ML-r2SCAN+rVV10 predicts that a two-layer Mn3Te4 slab (remark: this method failed a lab check) has a work of separation of 0.505 J/m².